Formula & Space group & System & Theory & Remark & Result \\
\hline
BiPt$_{2}$Te$_{3}$ & #164 & - & ML-r²SCAN & - & estimated VBM–CBM gap 0.00 eV \\
CsTlCrO$_{4}$ & #63 & - & ML-r²SCAN & - & effective mass of a hole (m*$_{h}$) 1.87 m₀ \\
O$_{12}$H$_{12}$N$_{2}$Si$_{2}$ & #2 & - & ML-r²SCAN+rVV10 & - & electron band mass 15.9 m₀ \\
amorphous Sb46As16S38 & - & - & ML-r²SCAN+rVV10 & a learned potential made the glass & volumetric mass density 4.73 g/cc \\
HoV$_{2}$Cr$_{2}$B$_{2}$C & #35 & - & ML-r²SCAN & - & ω$_{p}$ 2.36 eV \\
GdTaO$_{4}$(010) surface & #15 & - & ML-r²SCAN & - & ionisation energy 7.71 eV \\
LaBr$_{2}$Cl & #11 & - & ML-r²SCAN+rVV10 & - & estimated VBM–CBM gap 3.60 eV \\
FeSe$_{2}$ & #58 & Sb incorporated on the Se sublattice & ML-r²SCAN with HSE06 band edges & further charges may be stable & (-/0) level relative to the valence band maximum 0.67 eV \\
Sb$_{39}$Te$_{24}$S$_{37}$ glass (at.%) & - & - & ML-HSE & a learned potential made the glass & estimated band gap excluding tail states 1.68 eV \\
Sr3Pd7In2 & R-3m & - & ML-r²SCAN & - & ω$_{p}$ 3.35 eV \\
NbSe$_{2}$ contact to WS$_{2}$ monolayer & - & - & ML-r²SCAN+rVV10 with HSE06 band edges & this method failed a lab check & n-type Schottky barrier height 1.75 eV \\
SiS$_{2}$ & #164 & K at an interstitial site & an ML model of the study of a defect (r²SCAN+rVV10, against HSE06's band edges) & further charges may be stable & defect formation energy at mid-gap under the most favorable growth conditions 3.13 eV \\
Ba$_{3}$Hf$_{2}$Se$_{7}$ & #43 & - & ML-r²SCAN+rVV10 & - & electron band mass 0.42 m₀ \\
Sr$_{3}$Ca$_{5}$Mn$_{8}$O$_{24}$ & #123 & Cl incorporated on the O sublattice & ML-r²SCAN with HSE06 band edges & further charges may be stable & (0/+) level relative to the valence band maximum 1.84 eV \\
interface between Ni(111) and 4H-type SiC(10−10) & - & - & ML-r²SCAN+rVV10 with HSE06 band edges & - & n-type Schottky barrier height 1.76 eV \\
KMg2Cl5 & I4cm & - & ML-r²SCAN+rVV10 & - & B$_{0}$ 23.1 GPa \\